{"compound": "Sn3V2SbP6O24", "space_group": "R3, #146", "method": "ML-r²SCAN+U", "mean sound velocity v_m [km s⁻¹]": 3.44}
{"compound": "MgIn4Al2", "space_group": "I4/mmm", "method": "ML-r2SCAN meta-GGA", "elastic tensor component C66 [GPa]": 15.1}